Estimates for ideal, clean interfaces

Compound, Method, Remark, Result
Pm-3n Mo3Ga(110) on Fm-3m LaH2(110), ML-r2SCAN+rVV10, -, interface separation energy 2.6 J m⁻²
tetragonal Ti5Se4(110) on a hexagonal HfB2(10-11) substrate, ML-r2SCAN+rVV10, -, interface separation energy 1.6 J m⁻²
P42/mnm V8N(100) on P63/mcm Zr5Al3C(10-10), ML-r2SCAN+rVV10, -, interface separation energy 4.2 J m⁻²
cubic VN(100) on an orthorhombic Sr3P4(110) substrate, ML-r2SCAN+rVV10, this method failed a lab check: work of separation, interface separation energy 0.9 J m⁻²
tetragonal Ga2Te5(100) on an orthorhombic InS(010) substrate, ML-r2SCAN+rVV10, -, interface separation energy 0.2 J m⁻²
Ir(111) on ScB2(10−11) (aluminium diboride structure), ML-r2SCAN+rVV10, "this method has passed no lab check, and failed one on pairs that react", work of interfacial separation per unit area 4.2 J m⁻²
W(110) coating on FeSi-type RhSi(110), ML-r2SCAN+rVV10, "this method has passed no lab check, and failed one on pairs that react", work of interfacial separation per unit area 4 J m⁻²
Cmcm ScSi(001) on F-43m GaP(100), ML-r2SCAN+rVV10, this method failed a lab check: work of separation, interface separation energy 2.1 J m⁻²
cubic Rb2PtCl6(100) on a cubic Ca3SnO(100) substrate, ML-r2SCAN+rVV10, -, interface separation energy 1.3 J m⁻²
CuPd(110) coating on ζ-Fe2N-type Mo2C(111), ML-r2SCAN+rVV10, "this method has passed no lab check, and failed one on pairs that react", work of interfacial separation per unit area 3.5 J m⁻²
cubic LaCd(110) on a tetragonal BaTiO3(110) substrate, ML-r2SCAN+rVV10, this method failed a lab check: work of separation, interface separation energy 2.3 J m⁻²
cubic BaMoO3(111) on a cubic LiI(100) substrate, ML-r2SCAN+rVV10, this method failed a lab check: work of separation, interface separation energy 0.5 J m⁻²
cubic SrTl(100) on an orthorhombic Pt2Ge3(100) substrate, ML-r2SCAN+rVV10, -, interface separation energy 2.1 J m⁻²
face-centered cubic Pd(110) on a tetragonal Pd4Se(110) substrate, ML-r2SCAN+rVV10, -, interface separation energy 3.7 J m⁻²
hexagonal TiSe(10-10) on a cubic LaRh2(100) substrate, ML-r2SCAN+rVV10, -, interface separation energy 2.2 J m⁻²
rhombohedral RbLaSe2(10-14) on a cubic KHgF3(110) substrate, ML-r2SCAN+rVV10, -, interface separation energy 1.1 J m⁻²
trigonal Ta2C(01-11) on a D019 Ti3Al(20-21) substrate, ML-r2SCAN+rVV10, -, interface separation energy 4.2 J m⁻²
cubic V3Ge(110) on a cubic VFeSb(110) substrate, ML-r2SCAN+rVV10, this method failed a lab check: work of separation, interface separation energy 4.1 J m⁻²
orthorhombic CoB(110) on a hexagonal Cd(0001) substrate, ML-r2SCAN+rVV10, -, interface separation energy 2.1 J m⁻²
tetragonal FePt(001) on a rhombohedral NaHF2(11-20) substrate, ML-r2SCAN+rVV10, this method failed a lab check: work of separation, interface separation energy 0.6 J m⁻²
P6/mmm TaB2(10-11) on Fm-3m TaC(100), ML-r2SCAN+rVV10, -, interface separation energy 2.3 J m⁻²
orthorhombic Ir2Si(001) on a tetragonal BaTe3(001) substrate, ML-r2SCAN+rVV10, this method failed a lab check: work of separation, interface separation energy 2 J m⁻²
tetragonal Pr2O2Te(103) on an orthorhombic BaZnOS(010) substrate, ML-r2SCAN+rVV10, -, interface separation energy 0.7 J m⁻²
La(111) coating on B-terminated aluminium diboride-type MgB2(10−14), ML-r2SCAN+rVV10, "this method has passed no lab check, and failed one on pairs that react", work of interfacial separation per unit area 2.5 J m⁻²
tetragonal Zr3GeO8(101) on a tetragonal ScVO4(100) substrate, ML-r2SCAN+rVV10, -, interface separation energy 1 J m⁻²
hexagonal GaS(0001) on a SiC(111)B (F-43m) substrate, ML-r2SCAN+rVV10, -, interface separation energy 0.6 J m⁻²
cubic LaB6(111) on a cubic Sr3SnO(110) substrate, ML-r2SCAN+rVV10, -, interface separation energy 1 J m⁻²
full-Heusler Co2FeAl(100) on a rhombohedral NaTmS2(10-14) substrate, ML-r2SCAN+rVV10, this method failed a lab check: work of separation, interface separation energy 2 J m⁻²
face-centered cubic Pt(100) on an orthorhombic Ba2PdF6(100) substrate, ML-r2SCAN+rVV10, this method failed a lab check: work of separation, interface separation energy 0.8 J m⁻²
face-centered cubic Pd(111) on a cubic LiBr(100) substrate, ML-r2SCAN+rVV10, this method failed a lab check: work of separation, interface separation energy 0.7 J m⁻²
hexagonal Cr2AlC(0001) on a trigonal PtSe2(0001) substrate, ML-r2SCAN+rVV10, -, interface separation energy 2.3 J m⁻²
hexagonal NbN(10-11) on a CuAu-type NbIr(101) substrate, ML-r2SCAN+rVV10, -, interface separation energy 4 J m⁻²